Read every value below as a machine-learned estimate of what the stated method would give, not as a calculation or measurement. Some random noise has been added.

Based on ML-estimated HSE06, the pair stabilization energy (energy saved by combining two neutral defects into a neutral complex) for an interstitial O atom and the Ti interstitial on neighbouring sites in crystalline InGaZnO4, with Ga and Zn ordered in rows is estimated at about 4.7 eV.
This section concerns the GdSi/Ge(001) heterointerface hosting substitutional Te (remark: an idealized interface), whose segregation energy (best interface site versus semiconductor bulk, negative values favour pile-up) in ML-estimated r2SCAN is -3.9 eV.
Question: For the Sb(0001)-on-MgTiO3(10-14) (ilmenite structure) interface carrying 4.0 atoms/nm² of C (remark: this method failed a lab check: a work of adhesion's change between two substrates), what is the relaxed separation energy per unit area in ML-estimated r2SCAN+rVV10? Answer: 0.4 J/m².
For a single Ni interstitial placed at the YAs-on-SiGe(001) interface (remark: an idealized interface), we find the ML-estimated r2SCAN segregation energy (negative when the best interface site is more stable than a site inside the semiconductor) to be about -1.55 eV.
The interfacial work of separation that ML-estimated r2SCAN+rVV10 assigns to MgO(001) (rock salt structure) coated with Cu3Au(111), with S at an areal density of 6.8 nm^-2 at the boundary (remark: this method failed a lab check: a work of adhesion's change between two substrates) is about 0.74 J/m².
For Nb(110) on Ta-ended TaN(0001) (tungsten carbide structure) with H at a dose of 5.2e14 cm^-2 trapped beneath the film (remark: this method has passed no lab check, and failed one on pairs that react), the separation energy per unit area (after relaxation, impurity kept on the side that minimizes the energy) at the ML-estimated r2SCAN+rVV10 level of theory is 4.2 J/m².
The cluster binding energy (isolated neutral vacancy and dopants minus the neutral cluster) for a cluster of one In and one Be substituted next to a vacancy in Ge, according to ML-estimated HSE06, is 1.8 eV.
Using ML-estimated r2SCAN, we find that the relaxed work of separation (impurity left on the energetically preferred surface) for Ag(111) in contact with OsB2(210) (ruthenium diboride structure) across an interface containing 2.5 atoms of B per square nanometre (remark: not checked against measurements) is 1.6 J/m².
In ML-estimated r2SCAN, the work of separation associated with Ir(001) deposited over an amount of C equivalent to 0.11 ML on TiO2-ended cubic perovskite-type BaTiO3(001) (remark: not checked against measurements) is 1.00 J/m².
At the ML-estimated HSE06 level, the binding energy (cost of moving the two defects far apart, all species neutral) for the nearest-neighbour configuration of a single Sc interstitial and the O_i defect in silicon is about 1.1 eV.
ML-estimated HSE06 | Si containing one Li atom in an interstitial position attached to the dopant-decorated vacancy Sb2V (remark: all defects neutral) | interstitial-to-cluster binding energy | 1.7 eV
For the Mo(110)-on-A-type sesquioxide-type La2O3(0001) interface carrying O at a coverage of 0.47 ML (remark: not checked against measurements), the relaxed separation work (lower of the values for leaving the impurity on the film or on the substrate) at the ML-estimated r2SCAN level of theory is 1.61 J/m2.
Checked the ML-estimated r2SCAN interfacial dopant segregation energy for substitutional In sitting between the AuGa film and the Ge(110) surface (remark: an idealized interface) and got -0.6 eV.
ML-estimated HSE06 puts the binding energy (cost of moving the two defects far apart, all species neutral) for one Sc atom in place of a host Si atom in the first coordination shell of Mg on a host lattice site in silicon at 2.3 eV.
Within the ML-estimated HSE06 approximation, the binding energy (cost of moving the two defects far apart, all species neutral) for a defect pair in SiGe, ordered as zinc blende (the real alloy is random) with a single Hf atom replacing Ge next to a single S interstitial takes the value 2.15 eV.
Within the ML-estimated HSE06 approximation, the defect-defect binding energy for a single Nb interstitial adjacent to Al on a host lattice site in Si (Fd-3m) (remark: all defects neutral) takes the value about 1.6 eV.
